Provenance: each value below was estimated by a machine-learned model emulating the named method, and none was calculated or measured. Some random noise has been added.

Applied to the Li–C complex (Li_Al–C_i) in θ-alumina (C2/m), ML-estimated HSE06 gives the binding energy (positive if they attract) (between neutral defects) as 3.96 eV.
In the ML-estimated HSE06 description of C_W-Au_i in tungstenite (WS2) (P63/mmc), the binding energy (positive if they attract) (between neutral defects) is about 1.6 eV.
For reference, the ML-estimated r²SCAN interfacial segregation energy for the chromium interstitial at the SiGe(100) face beneath a layer of Y₃Au₂ (remark: an idealized interface) is about -1.2 eV.
Checked the ML-estimated r²SCAN interfacial work of separation (both surfaces relaxed, impurity retained by the one that binds it more strongly) for a film of Nb(110) on BaO-terminated cubic perovskite-structured BaTiO₃(001) with 0.58 ML of hydrogen at the interface (remark: not checked against measurements) and got 0.5 J m⁻².
This section concerns tellurium occupying one Si site where Zr₃Cu₄Si₂ (relaxed from COD 1539121) meets Si(110) (remark: an idealized interface), whose interface segregation energy (lowest-energy interface site minus semiconductor bulk site) in ML-estimated r²SCAN is -3.1 eV.
Applied to a single sodium interstitial located at the Si(111)/LaGe (relaxed from COD 7222537) boundary (remark: an idealized interface), ML-estimated r²SCAN gives the segregation energy as -0.71 eV.
The ML-estimated HSE06 number for the binding energy (positive if they attract) (between neutral defects) of a nearest-neighbor Crᵢ–Nᵢ pair in Ge is 2.9 eV.
